Estimated by a model fitted to DFT

3C-SiC, interstitial H next to interstitial Li / ML-HSE06 / binding energy associated with H_i(+1) + Li_i(+1) → H_i–Li_i(+2) -0.11 eV
monoclinic HfO2, first-neighbour pair formed by Y at a site normally held by Hf and the Co interstitial / ML-HSE06 (remark: shallow levels aren't counted) / E(+1/0) − E_VBM 3.03 eV
α-Al2O3 [R-3c], Ti at a site normally held by Al paired with one Cr atom in an interstitial position at nearest-neighbour distance / surrogate HSE06 / equilibrium binding energy at mid-gap 0.68 eV